Surrogate-model predictions

* SrTiO3 [I4/mcm], Se_int in charge state 0, tetragonal: ML-predicted r2SCAN migration barrier 1.16 eV
* wurtzite GaN, -1 state of Nb on the Ga site paired with a Ga vacancy: ML-predicted r2SCAN kinetic barrier to long-range diffusion 2.64 eV
* anatase TiO2, F_O–V_O pair in charge state +1: ML-r2SCAN activation energy for migration 2.31 eV
* zinc-blende ZnS, 0 state of Si_Zn–V_Zn pair: ML-predicted r2SCAN migration barrier 2.06 eV